Predictions of a model fitted to DFT for known or invented materials

## amorphous Se0.53Ge0.28Si0.19
an ML model of a learned potential results
specific mass: 3.90 g/cm³

## amorphous Si65Y25Sr10 oxide
an ML model of a learned potential results
specific mass: 3.22 g/cm³